These calculated values have been blurred a little, so none is exact

Q: What does approximate DFT-HSE06 give for Mo migration by the interstitial mechanism in Ga2O3 (space group C2/m) (β-phase, charge +2, unpaired electrons: 2) (remark: In r2SCAN a form with the displaced host atom further from the guest, or the host further rearranged, lies up to 0.3 eV below the lowest compact form)?
A: The migration barrier height along [0 1 0] is 1.33 eV.

Q: What does approximate DFT-r2SCAN give for S migration by the interstitial mechanism in C (space group Fd-3m) (diamond-cubic, charge 0)?
A: The migration barrier for 3D percolation is 4.04 eV.

Q: What does approximate DFT-r2SCAN give for Na<sub>i</sub> diffusion in rhombohedral yttrium oxyfluoride (space group R-3m) (q = +1)?
A: The migration barrier within the (0 0 1) plane is 3.24 eV.

Task: estimate the approximate DFT-r2SCAN result for Ar<sub>i</sub> diffusion in wurtzite aluminum nitride (space group P6<sub>3</sub>mc) (q = 0) (remark: r2SCAN's barrier changed by +0.46 eV from the smaller supercell to the larger, so it may not be converged in the cell's size).
Answer: migration barrier within the (0 0 1) plane 1.78 eV

Q: What does approximate DFT-r2SCAN give for S<sub>i</sub> diffusion in garnet YAG (space group Ia-3d) (q = +2)?
A: The migration barrier for 3D percolation is 1.41 eV.

Task: estimate the approximate DFT-r2SCAN result for He<sub>i</sub> diffusion in bcc molybdenum (space group Im-3m).
Answer: migration barrier for 3D percolation 0.41 eV

Q: What does approximate DFT-r2SCAN give for N<sub>i</sub> diffusion in rutile germanium dioxide (space group P4<sub>2</sub>/mnm) (q = +1)?
A: The migration barrier for 3D percolation is 0.6 eV.

Task: estimate the approximate DFT-r2SCAN result for S<sub>i</sub> diffusion in 3C-silicon carbide (space group F-43m) (q = 0) (remark: r2SCAN's barrier changed by +0.32 eV from the smaller supercell to the larger, so it may not be converged in the cell's size).
Answer: migration barrier for 3D percolation 1.07 eV

Task: estimate the approximate DFT-HSE06 result for Ni<sub>i</sub> diffusion in zinc-blende ZnSe (space group F-43m) (q = 0).
Answer: migration barrier for 3D percolation 0.95 eV

Q: What does approximate DFT-r2SCAN give for Ta migration by the interstitial mechanism in Si3N4 (space group P63/m) (β-phase, charge +2, unpaired electrons: 3)?
A: The migration barrier height along [0 0 1] is 1.58 eV.

Q: What does approximate DFT-r2SCAN give for N<sub>i</sub> diffusion in diamond-cubic germanium (space group Fd-3m) (q = -1) (remark: At the lowest form or the saddle a carrier is only weakly bound, and spreads over much of the supercell)?
A: The migration barrier for 3D percolation is 0.7 eV.

Task: estimate the approximate DFT-HSE06 result for Ti<sub>i</sub> diffusion in rock-salt magnesium oxide (space group Fm-3m) (q = +2, unpaired electrons: 2) (remark: In r2SCAN a form with the displaced host atom further from the guest, or the host further rearranged, lies up to 0.2 eV below the lowest compact form).
Answer: migration barrier for 3D percolation 0.94 eV